Machine-learning estimates (not simulated directly)

BaTiO₃/Sr₀.₅Pb₀.₅Zr₀.₂₅Sn₀.₇₅O₃ heterojunction grown on Sr₀.₅Pb₀.₅Zr₀.₂₅Sn₀.₇₅O₃(001) by an ML model of a dielectric-dependent hybrid + spin-orbit coupling (remark: this method failed a lab check) -> hole barrier from the first layer into the second -0.18 eV